Machine-learning estimates, not calculations

When tetragonal PaAs2 (001) with a hexagonal YSi2 (11-20) overlayer is calculated with surrogate r2SCAN+rVV10, the work of separation per unit area is 1.03 J/m^2. When Fd-3m MgCu2(110) on F-43m ZnTe(110) is calculated with surrogate r2SCAN+rVV10 (remark: this method failed a lab check: work of separation), the work of separation per unit area is 1.4 J/m^2. We ran surrogate r2SCAN+rVV10 on cubic Cu (110) with a cubic NdS (100) overlayer and found that its work of separation per unit area is 1.64 J/m^2. We ran surrogate r2SCAN+rVV10 on the V-terminated A15-type V3Si (001)/Ni (111) interface (remark: this method has passed no lab check, and failed one on pairs that react) and found that its interface separation energy is 4.31 J/m^2. We ran surrogate r2SCAN+rVV10 on Pm-3m HoRh(110) on P63/mmc Co(10-10) and found that its work of separation per unit area is 3.36 J/m^2. We ran surrogate r2SCAN+rVV10 on hexagonal ZrNi3 (10-10) with a hexagonal MoC (11-20) overlayer and found that its work of separation per unit area is 4.47 J/m^2. We ran surrogate r2SCAN+rVV10 on P42/mnm RuO2(100) on P21/m MoTe2(001) and found that its work of separation per unit area is 0.39 J/m^2. When I4/mmm In(101) on P63/mmc AuSn(0001) is calculated with surrogate r2SCAN+rVV10, the work of separation per unit area is 1.91 J/m^2. We ran surrogate r2SCAN+rVV10 on I4/mmm WSi2(001) on Cmcm SrSn(001) and found that its work of separation per unit area is 1.59 J/m^2. We ran surrogate r2SCAN+rVV10 on tetragonal PdSe (100) with a cubic PtAl (111) overlayer (remark: this method failed a lab check: work of separation) and found that its work of separation per unit area is 2.31 J/m^2. We ran surrogate r2SCAN+rVV10 on cubic Pt (111) with a hexagonal Ta2AlC (0001) overlayer and found that its work of separation per unit area is 6.36 J/m^2. When cubic LuN (100) with a cubic TaC (100) overlayer is calculated with surrogate r2SCAN+rVV10 (remark: this method failed a lab check: work of separation), the work of separation per unit area is 1.09 J/m^2. We ran surrogate r2SCAN+rVV10 on orthorhombic CaZrO3 (100) with a tetragonal SnO2 (100) overlayer and found that its work of separation per unit area is 2.12 J/m^2. We ran surrogate r2SCAN+rVV10 on orthorhombic Fe3Al2Si4 (021) with a cubic Li (110) overlayer and found that its work of separation per unit area is 2.27 J/m^2. We ran surrogate r2SCAN+rVV10 on cubic CdF2 (110) with a monoclinic Pt5Se4 (001) overlayer (remark: this method failed a lab check: work of separation) and found that its work of separation per unit area is 0.62 J/m^2. When tetragonal CuAlS2 (101) with a hexagonal Mg (0001) overlayer is calculated with surrogate r2SCAN+rVV10 (remark: this method failed a lab check: work of separation), the work of separation per unit area is 0.74 J/m^2. When trigonal Zr5Te6 (10-11) with a cubic Cs (100) overlayer is calculated with surrogate r2SCAN+rVV10, the work of separation per unit area is 0.75 J/m^2. When the CrB-type YSi (111)/Pd (111) interface is calculated with surrogate r2SCAN+rVV10 (remark: this method has passed no lab check, and failed one on pairs that react), the interface separation energy is 3.7 J/m^2. When orthorhombic Y3Ge5 (001) with a tetragonal BaNb7O9 (001) overlayer is calculated with surrogate r2SCAN+rVV10, the work of separation per unit area is 0.98 J/m^2. When cubic Co (111) with an orthorhombic Ga (111) overlayer is calculated with surrogate r2SCAN+rVV10, the work of separation per unit area is 3.22 J/m^2. When orthorhombic Ba2ZnBi2 (110) with a tetragonal LaOF (101) overlayer is calculated with surrogate r2SCAN+rVV10, the work of separation per unit area is 0.36 J/m^2. We ran surrogate r2SCAN+rVV10 on cubic BN (110) with a tetragonal CdSnAs2 (110) overlayer and found that its work of separation per unit area is 0.45 J/m^2. We ran surrogate r2SCAN+rVV10 on hexagonal MoS2 (0001) with an orthorhombic ZrSi (010) overlayer (remark: this method failed a lab check: work of separation) and found that its work of separation per unit area is 0.41 J/m^2. When Cmcm YGe(010) on Pnma SrHfO3(010) is calculated with surrogate r2SCAN+rVV10 (remark: this method failed a lab check: work of separation), the work of separation per unit area is 2.41 J/m^2.